Estimated by a model fitted to DFT

ML-r²SCAN+rVV10 predicts that orthorhombic Ir2Si(001) on hexagonal HfB2(0001) has an ideal work of separation (W_sep) of 5.67 J/m^2.
ML-r²SCAN+rVV10 gives R-3m LiPb(11-20) on Im-3m Fe(110) an ideal work of separation (W_sep) of 2.13 J/m^2.
ML-r²SCAN+rVV10 predicts that tetragonal Y2BiO2(001) on L12 ScRh3(100) has an ideal work of separation (W_sep) of 3.45 J/m^2.
ML-r²SCAN+rVV10 gives cubic Ir(111) on tetragonal AgInSe2(103) (remark: this method failed a lab check: work of separation) an ideal work of separation (W_sep) of 2.09 J/m^2.
ML-r²SCAN+rVV10 gives R-3m Sb2Te2Se(0001) on P21/m V2O5(001) an ideal work of separation (W_sep) of 0.31 J/m^2.
ML-r²SCAN+rVV10 predicts that hexagonal CdS(11-20) on rhombohedral RbLuSe2(0001) has an ideal work of separation (W_sep) of 0.37 J/m^2.
ML-r²SCAN+rVV10 gives the Zn(0001)–SiO2(111) (α-cristobalite structure) interface (remark: this method failed a lab check: a work of adhesion's change between two substrates) a separation work of 0.35 J/m^2.
ML-r²SCAN+rVV10 gives cubic Ca3BiN(110) on orthorhombic K2PtS2(001) an ideal work of separation (W_sep) of 1.04 J/m^2.